Estimates for ideal, clean interfaces

Calculations on scandium(0001)/Pb-ended lead titanate (100) with ML-r2SCAN+rVV10 (remark: this method failed a lab check: a work of adhesion's change between two substrates) yield a work of separation of 1.9 J/m2.

With ML-r2SCAN+rVV10, we obtain for V₃B₄(112) deposited on AuSn(101̄1) a work of separation of 2.3 J/m2.

Calculations on C2/m TaSb2(20-1) on P63/mmc MoTe2(0001) with ML-r2SCAN+rVV10 (remark: this method failed a lab check: work of separation) yield a work of separation of 0.4 J/m2.

With ML-r2SCAN+rVV10, we obtain for Pt₆Si₅(001) deposited on zirconium dihydride (101) a work of separation of 2.6 J/m2.

With ML-r2SCAN+rVV10, we obtain for tellurium(101̄0) deposited on titanium disulfide (0001) a work of separation of 0.3 J/m2.

Calculations on P6/mmm HfB2(0001) on P6/mmm YGa2(10-11) with ML-r2SCAN+rVV10 yield a work of separation of 3.5 J/m2.

Calculations on tungsten carbide (101̄0) deposited on lanthanum fluorosulfide (001) with ML-r2SCAN+rVV10 (remark: this method failed a lab check: work of separation) yield a work of separation of 1.3 J/m2.

With ML-r2SCAN+rVV10, we obtain for P-62m TaN(10-10) on P6/mmm LaGa2(10-11) a work of separation of 2.8 J/m2.

With ML-r2SCAN+rVV10, we obtain for Pm-3m LaB6(111) on Pmmn Ag3Sn(100) a work of separation of 1.3 J/m2.

With ML-r2SCAN+rVV10, we obtain for thulium oxyiodide (001) deposited on MgO₂H₂(0001) a work of separation of 0.2 J/m2.